{"formula": "AuNiPO₄·H₂O", "sg": "Pmn2₁", "xc": "ML-r2SCAN+U and HSE06", "electronic permittivity": 3.42}
{"formula": "HfMn₈Bi₂Sb₇MoN", "sg": "Pmmn", "xc": "ML-DFT-r2SCAN", "estimated band gap [eV]": 0.00}
{"formula": "titanite-type CaAlTaO₅ (111) surface", "xc": "ML-DFT-r2SCAN", "ionization energy [eV]": 6.53}
{"formula": "cubic RuSi(110)/cubic V₃Sb(111) interface", "xc": "ML-r2SCAN+rVV10", "remark": "this method failed a lab check", "work of separation [J/m²]": 4.72}
{"formula": "melt-quenched amorphous arsenic-selenium (12 at.% As and 88 at.% Se)", "xc": "ML-r2SCAN+D3", "remark": "a learned potential made the glass", "formation energy [eV/atom]": 0.06}
{"formula": "melt-quenched amorphous La-Al-Si-O (cation ratio La:Al:Si = 44:31:25)", "xc": "ML-DFT-HSE06", "remark": "a learned potential made the glass", "estimated gap with tail states [eV]": 5.48}
{"formula": "Ag(111) bonded to BN(110) (zinc blende structure)", "xc": "ML-r2SCAN+rVV10", "remark": "this method failed a lab check", "work of separation [J/m²]": 0.61}
{"formula": "Sc₂AsBSe", "sg": "P6̄m2", "xc": "ML-DFT-PBEsol", "phonon-limited resistivity at 300 K [μΩ cm]": 21.9}
{"formula": "Ba2CaCo2Cr2F4", "sg": "I4/mmm", "case": "(103) surface", "xc": "ML-DFT-r2SCAN", "surface energy [J/m²]": 0.72}
{"formula": "amorphous In70Sr19Bi11 oxide", "xc": "ML-r2SCAN+rVV10", "remark": "a learned potential made the glass", "density [g/cm³]": 6.57}
{"formula": "Lu₆In₃Cu₈Si₂S", "sg": "Cc", "xc": "ML-DFT-HSE06", "estimated band gap [eV]": 0.00}
{"formula": "Mo₅Zn₆ (131) surface", "sg": "Cmmm", "xc": "ML-DFT-r2SCAN", "work function [eV]": 4.60}